Calculated results with some random noise added

approximate HSE06 predicts that a V(Hf)-V(O) pair in ordered Hf0.5Zr0.5O2 (space group #7) (chemically ordered alloy) (remark: the host may rearrange around v_Hf–v_O(+1); the host may rearrange around v_Hf–v_O(0)) has a (0/+) level relative to the valence band maximum of 1.4 eV.
approximate HSE06 gives a Si(Al)-V(Al) pair in alpha-Al2O3 (space group #167) (remark: Si_Al–v_Al(-4) may not be converged; Si_Al–v_Al can rearrange into a lower defect) a (4-/2-) level relative to the valence band maximum of 8.15 eV.
approximate HSE06 gives a La(Hf)-Lu(Hf) pair in m-HfO2 (remark: the host may rearrange around La_Hf–Lu_Hf(+1); the host may rearrange around La_Hf–Lu_Hf(0)) a (0/+) level relative to the valence band maximum of 0.99 eV.
approximate HSE06 predicts that B on C's site in 4H-SiC (space group P63mc) has a (0/+) level relative to the valence band maximum of 0.35 eV.